Estimates from a network trained on simulations (not calculations)

At the ML-r2SCAN+rVV10 level, ordered MgTe₀.₅S₀.₅ in Cmc2₁ shows a formation energy of -1.3 eV atom⁻¹.
At the ML-PBEsol level, Ti₂TaSi₂(201) in P4/mbm shows an E_surf of 2.5 J m⁻².
According to ML-r2SCAN, double perovskite NaLa₂TaO₆ has an estimated band gap Eg of 4.7 eV.
At the ML-r2SCAN level, monoclinic double perovskite La₂MgHfO₆ shows a low-frequency dielectric constant of 26.
At the ML model of a dielectric-dependent hybrid + spin-orbit coupling level, SrZr₀.₂₅Ti₀.₇₅O₃/SrHf₀.₅Ti₀.₅O₃ grown on PbTiO₃(001) (remark: this method failed a lab check) shows a valence band lineup (SrZr₀.₂₅Ti₀.₇₅O₃ measured from SrHf₀.₅Ti₀.₅O₃) of 0.3 eV.
According to ML-r2SCAN+rVV10, Zr₄VMo₁₂SbO₄₈ in P3 has an electron effective mass m* of 6 m_e.
According to ML-r2SCAN+rVV10, amorphous Sn46W28Sb26 oxide (remark: a learned potential made the glass) has a formation energy per atom of -1.8 eV atom⁻¹.
At the ML-r2SCAN with HSE06 band edges level, a Ta₂Co/AlGaAs₂ (110) stack (remark: this method failed a lab check) shows an n-SBH of 0.8 eV.
According to ML-r2SCAN, ordered Mg₀.₂₅Zn₀.₇₅Se in I4̄2m (temperature: 300) has an isotope-pure κph at T = 300 K, averaged over directions (BTE, r2SCAN) of 14 W/(m K).
According to ML-r2SCAN+rVV10, NiAl (110) on NbO (110) (remark: this method failed a lab check) has a work of separation of 2.7 J m⁻².
At the ML-r2SCAN+rVV10 level, BaSrSiSnAs4S12 in P21/c (remark: without LO-TO splitting) shows an ω_max(Γ) of 531 cm⁻¹.
At the ML-r2SCAN+rVV10 level, amorphous Li22As4Te74 (remark: a learned potential made the glass) shows a mass density of 5.3 g/cc.
At the ML-r2SCAN level, Sr₁₀Zr₅Nb₃In₂ in Pmmn shows an ωp of 1.6 eV.
At the ML-r2SCAN level, the interchange of one Ni atom and one Sb atom in NiSbTe in P2₁3 (charge: 0) shows a formation energy of a pair of neighbouring anti-site defects of 3.3 eV.
At the ML-r2SCAN+rVV10 level, BeIn4Al2SiAs8 in P2 shows a formation energy of -0.4 eV atom⁻¹.
At the ML-HSE06 level, RuRh₅B₄ in C2/m shows an estimated band gap Eg of 0.0 eV.
At the ML model of a dielectric-dependent hybrid + spin-orbit coupling level, BiScO₃/PbHfO₃ grown on NdGaO₃(001) (remark: this method failed a lab check) shows a valence band lineup (BiScO₃ measured from PbHfO₃) of 0.0 eV.
According to ML-r2SCAN+rVV10 with HSE06 band edges, the C2/m Pt₃Si (101̄)/P4mm PbTiO₃ (100) contact, coincidence cell 2 (remark: this method failed a lab check) has an n-SBH of 0.8 eV.
At the ML-r2SCAN level, an amorphous SiO₂/HfO₂ gate stack with 50% Li–50% La oxide dipole layer (remark: a learned potential made the glass; this method failed a lab check; the HfO2 is largely crystalline) shows a threshold-voltage change (ΔVTH) of -0.78 V.
At the ML-LDA level, Ti₆IrCu(211) in Pm3̄ shows an E_surf of 2.3 J m⁻².
At the ML-r2SCAN level, NaFeAlH₆ in P6₃mc shows an electron effective mass m* of 1.2 m_e.
According to ML-r2SCAN, SrPd₄Zn in F4̄3m has a shear modulus of elasticity of 31 GPa.
At the ML-r2SCAN level, LaMg₃N₃ in I2₁3 (evaluated at temperature T = 300 K) shows an isotopically pure lattice thermal conductivity of 4 W/(m K).
At the ML-r2SCAN with HSE06 band edges level, the Ba_K defect in KMgFe(PO₄)₂ in P2₁/c (remark: further charges may be stable) shows a (+/0) CTL above the VBM of 3.5 eV.